Surrogate-model predictions

| Compound | Theory | Remark | W_sep [J m-2] |
|---|---|---|---|
| P63/mmc Zr2InN(0001) on Pm-3m AuZn(100) | surrogate r2SCAN+rVV10 | - | 3.47 |
| Cmce BaB2Se6(001) on Pm-3m Rb3AuO(110) | surrogate r2SCAN+rVV10 | - | 0.32 |
| Fm-3m Cu(100) on Im-3m V(110) | surrogate r2SCAN+rVV10 | - | 4.49 |
| P6_3/mmc Ti2GaN(0001) on I4/mcm Hf2Ge(211) | surrogate r2SCAN+rVV10 | - | 4.06 |
| Ta(110) deposited on NiSi2(110) | surrogate r2SCAN+rVV10 | this method has passed no lab check, and failed one on pairs that react | 4.09 |
| P4/nmm ZrS(001) on P6_3/mmc Tc(10-11) | surrogate r2SCAN+rVV10 | - | 2.89 |
| Sc(0001) deposited on α-cristobalite-type SiO2(111) | surrogate r2SCAN+rVV10 | this method failed a lab check: a work of adhesion's change between two substrates | 2.15 |
| CuAu(101) deposited on MoSi2(101) | surrogate r2SCAN+rVV10 | this method has passed no lab check, and failed one on pairs that react | 2.94 |
| Pm-3m LaZn(110) on R-3c Fe2O3(01-12) | surrogate r2SCAN+rVV10 | this method failed a lab check: work of separation | 2.4 |
| C2/m Pt3Si(10-1) on Pa-3 CuS2(100) | surrogate r2SCAN+rVV10 | - | 1.21 |
| Pm-3m MgPd(111) on P4/mmm TiAl(101) | surrogate r2SCAN+rVV10 | - | 3.17 |
| P-4m2 HgCdTe2(112) [zincblende (110)] on I-42d CuAlS2(110) | surrogate r2SCAN+rVV10 | - | 0.31 |